These calculated values have been blurred a little, so none is exact.

Property: n-SBH; system: HfN on c-BN(110) (remark: this method failed its lab check); approximate r2SCAN with HSE06 band edges value: 4.43 eV.
Result for Ge with an amorphous Nb<sub>0.7</sub>Ba<sub>0.3</sub>O<sub>2.05</sub> overlayer (remark: a learned potential made the glass; this method failed its lab check), approximate r2SCAN with hybrid band edges level, CBO (Nb<sub>0.7</sub>Ba<sub>0.3</sub>O<sub>2.05</sub> relative to Ge): about 1.88 eV.
Going by approximate r2SCAN+rVV10 with HSE06 band edges, the VBO (WSe<sub>2</sub> relative to ZrSe<sub>2</sub>) for ZrSe<sub>2</sub>/WSe<sub>2</sub> bilayer (remark: this method failed a lab check: barrier for holes) should be about 0.43 eV.
We report the approximate r2SCAN+rVV10 with HSE06 band edges n-SBH for Rb<sub>2</sub>Se<sub>3</sub>(010) covered by W<sub>2</sub>B(001) (remark: this method failed a lab check: a barrier's change between two metals on one substrate) as about 0.47 eV.
The approximate HSE06 result for the segregation energy E<sub>seg</sub> from the Si<sub>0.75</sub>Ge<sub>0.25</sub> interior of As_Ge or As_Si at the Si<sub>0.75</sub>Ge<sub>0.25</sub>/Si(001) interface (2D concentration of 1.69×10¹⁴ atoms per cm²) (remark: the alloy is an ordered stand-in) is -0.05 eV.
Entry for C incorporated on the O sublattice next to a H interstitial in α-Al<sub>2</sub>O<sub>3</sub>: approximate r2SCAN donor level (+/0) above E<sub>v</sub> = 1.91 eV.
Within approximate HSE06, the metastable double donor level (2+/+) above E<sub>v</sub> for a substitutional Mg impurity next to a substitutional Mg impurity in diamond (C) (remark: Mg_C–Mg_C(+2) is lower with its parts further apart; Mg_C–Mg_C(+2) may not be converged; a lower state of Mg_C–Mg_C(+2) may be missing) comes to about 2.1 eV.
